# Learned estimates of DFT results for known or invented materials (not simulated directly)

[ML-r2SCAN meta-GGA] Ta63Ni37 glass (remark: a learned potential made the glass; the modulus is about 15% above a fully relaxed glass's): Young's modulus = 146 GPa
[ML-r2SCAN+rVV10] amorphous SiO2-Al2O3-CaO (molar ratio 64.4:13:22.6) (remark: a learned potential made the glass): Young's modulus = 75 GPa